Predictions of a model fitted to DFT for materials that may not exist (not simulated directly).

We ran ML-r2SCAN+rVV10 with HSE06 band edges on a Bi self-interstitial in BiAsSe3 in R3m, no. 160 (remark: further charges may be stable) and found that its (0/+1) donor level above the valence band is 0.83 eV.
When glassy Si0.514N0.486:H (28 at.% H, 2.366 g/cm3) is calculated with ML-r2SCAN+rVV10 (remark: a learned potential made the glass), the per-atom formation energy is -0.64 eV/atom.
We ran ML-r2SCAN meta-GGA on BaSrSi2Mo2O9 in P-3m1, no. 164 and found that its electron band mass is 1.04 m_e.
We ran ML-HSE06 + SOC on the HgxZn1−xSe (x = 0.125)/MgS heterojunction, strained to ZnSe (001) (remark: this method failed a lab check) and found that its valence band offset ΔEv (positive if lower in MgS) is 1.79 eV.
When RuAl2Ge in Cmcm is calculated with ML-r2SCAN, quasi-harmonic to first order, the αV/3 at 300 K (r2SCAN) is 10.5 ppm/K.
We ran ML-HSE06 + SOC on InAs0.875Sb0.125/In0.1875Al0.8125Sb on AlAs0.3125Sb0.6875(001) (remark: this method failed a lab check) and found that its valence band offset ΔEv (positive if lower in In0.1875Al0.8125Sb) is -0.24 eV.
When Sr vacancy migration in SrAl2In2O7 in P-3, no. 147 (ion charge: 2, path: the easiest) is calculated with ML-HSE06 on a learned potential's paths, the activation energy for migration is 2.73 eV.
When Ga3LiS5 in P3m1, no. 156 is calculated with ML-HSE06 hybrid DFT, the predicted VBM–CBM gap is 1.71 eV.
When a-SiO2/(Te,Zr)Ox/a-HfO2 (Te:Zr = 75:25 in the interlayer) is calculated with ML-r2SCAN meta-GGA (remark: a learned potential made the glass; this method failed a lab check; the HfO2 is largely crystalline), the threshold voltage shift is -0.718 V.
We ran ML-r2SCAN meta-GGA on crystalline V3AlN4 on amorphous HfSiO4 (remark: a learned potential made the glass) and found that its work of separation with slabs frozen at the interface geometry is 1.17 J m⁻².
When Sc4ZrIn5 in P4/mmm, no. 123 is calculated with ML-r2SCAN meta-GGA, the predicted VBM–CBM gap is 0.00 eV.
We ran ML-r2SCAN and HSE06 on SrTiO3 in R-3c, no. 167 and found that its electronic part of the relative permittivity (εel) is 5.16.